Estimated by a model fitted to DFT

estimated r2SCAN+rVV10 predicts that Pm-3m LaMg(100) on F-43m SiC(110) (remark: this method failed a lab check: work of separation) has an interface separation energy of 2.81 J/m^2.
estimated r2SCAN+rVV10 predicts that a face-centered cubic Th(100)/tetragonal Hf3Te2(001) stack has an interface separation energy of 1.42 J/m^2.
estimated r2SCAN+rVV10 gives a B1 ErAs(100)/hexagonal Tc(0001) stack an interface separation energy of 2.54 J/m^2.
estimated r2SCAN+rVV10 gives a cubic ZrN(100)/tetragonal Ga2Te5(101) stack (remark: this method failed a lab check: work of separation) an interface separation energy of 1.23 J/m^2.
estimated r2SCAN+rVV10 gives a tetragonal TiAl3(001)/orthorhombic BaPd(111) stack an interface separation energy of 2.27 J/m^2.
estimated r2SCAN+rVV10 gives a tetragonal CuAl2(211)/cubic TmMg(100) stack an interface separation energy of 2.86 J/m^2.
estimated r2SCAN+rVV10 predicts that a hexagonal TiSe(10-10)/C15 PrPt2(111) stack has an interface separation energy of 1.91 J/m^2.
estimated r2SCAN+rVV10 predicts that a rhombohedral Pt3Te4(0001)/rhombohedral Th3N4(0001) stack (remark: this method failed a lab check: work of separation) has an interface separation energy of 0.78 J/m^2.
estimated r2SCAN+rVV10 gives a face-centered cubic Au(111)/tetragonal Ta2Si(211) stack an interface separation energy of 3.23 J/m^2.
estimated r2SCAN+rVV10 predicts that a tetragonal AgTaF6(001)/orthorhombic MgSiN2(100) stack has an interface separation energy of 1.29 J/m^2.
estimated r2SCAN+rVV10 predicts that a tetragonal CoSn2(100)/orthorhombic WTe2(001) stack has an interface separation energy of 0.46 J/m^2.
estimated r2SCAN+rVV10 predicts that a cubic CaO(100)/orthorhombic Sr2Nb2O7(010) stack has an interface separation energy of 0.68 J/m^2.
estimated r2SCAN+rVV10 predicts that a cubic Na2S(111)/cubic SiGe(110) stack has an interface separation energy of 0.34 J/m^2.
estimated r2SCAN+rVV10 gives a D8m W5Si3(101)/hexagonal MoS2(0001) stack (remark: this method failed a lab check: work of separation) an interface separation energy of 1.06 J/m^2.
estimated r2SCAN+rVV10 gives a hexagonal YSi2(11-20)/tetragonal Sr4P2O(001) stack (remark: this method failed a lab check: work of separation) an interface separation energy of 0.73 J/m^2.
estimated r2SCAN+rVV10 predicts that an orthorhombic RuB2(110)/rhombohedral CaCN2(11-20) stack (remark: this method failed a lab check: work of separation) has an interface separation energy of 1.35 J/m^2.